{"formula": "ScInAl2O6", "sg": "P21/m", "case": "(001) surface plane", "xc": "ML-DFT (r2SCAN)", "E_surf [J m⁻²]": 1.35}